ML-r2SCAN gives ordered Ta0.5Nb0.5Pd in Pmmm a G-modulus of 87 GPa.

ML-PBEsol predicts that MgTi4N5 in I4/m has a G-modulus of 203 GPa.

ML-r2SCAN gives ZrHfY2Sm2O10 in P-1 a G-modulus of 80 GPa.

ML-r2SCAN predicts that Nb9O25V in C2 has a G-modulus of 71 GPa.

ML-r2SCAN+rVV10 gives Sc2Ge2O7 in P43212 a G-modulus of 73 GPa.

ML-r2SCAN+rVV10 gives InZn2AsSe2 in P3m1 a G-modulus of 28.3 GPa.

ML-r2SCAN gives Ti2AgTe4 in Fd-3m a G-modulus of 16.3 GPa.

ML-r2SCAN predicts that Sc8AsSe3S4 in R-3m has a G-modulus of 57 GPa.

ML-r2SCAN+rVV10 gives orthorhombic ScGdO3 a G-modulus of 91 GPa.

ML-r2SCAN gives Ta2YK2CsO8 in P-3 a G-modulus of 24.1 GPa.

ML-r2SCAN+rVV10 gives InCaAgSe3 in C2221 a G-modulus of 13.3 GPa.

ML-r2SCAN+rVV10 gives Tl3Mn2USe6 in C2/m a G-modulus of 19.9 GPa.

ML-r2SCAN predicts that RuCu2O4 in R-3m has a G-modulus of 40.5 GPa.

ML-r2SCAN+rVV10 predicts that BaPS2F in P-1 has a G-modulus of 13.8 GPa.

ML-r2SCAN+rVV10 gives FeMgPS in Pca21 a G-modulus of 30.1 GPa.

ML-r2SCAN gives Nb6Ta5Zr in Immm a G-modulus of 38.6 GPa.

ML-r2SCAN+rVV10 gives Au2InU2Cs3Br12 in I-4 a G-modulus of 5.5 GPa.

ML-r2SCAN+rVV10 predicts that PbCa2Cl6 in P-31m has a G-modulus of 10.6 GPa.

ML-r2SCAN gives Pd6Ir4Zn5Sr20 in Cmme a G-modulus of 15.4 GPa.

ML-r2SCAN gives Bi12Er3SmO24 in P4mm a G-modulus of 34.4 GPa.

ML-r2SCAN gives BaPt2S3 in P41212 a G-modulus of 16.5 GPa.

ML-r2SCAN+U gives AlZnCaF7 in P21/c a G-modulus of 33.0 GPa.

ML-r2SCAN+rVV10 predicts that TlPdSe in C2/m has a G-modulus of 12.1 GPa.

ML-r2SCAN predicts that Au4Ru6Al6Mn7 in P21/c has a G-modulus of 74 GPa.